Properties predicted by machine learning for real and hypothetical materials:

Task: estimate the ML-DFT-r2SCAN result for the (01-15) surface of rhombohedral Ag2LiO8 in R3m, No. 160.
Answer: surface energy 0.24 J/m2

Q: What does ML-DFT-r2SCAN give for the (103) surface of Al4VGe in P4/mmm?
A: The surface energy is 1.14 J/m2.

Task: estimate the ML-DFT-r2SCAN result for the (110) surface of tetragonal Au2Rh9In4MnMg7 in I4/mmm, No. 139.
Answer: surface energy 1.47 J/m2

Task: estimate the ML-DFT-PBEsol result for the (110) surface of cubic AlFe2Ge in Fm-3m, No. 225.
Answer: surface energy 2.02 J/m2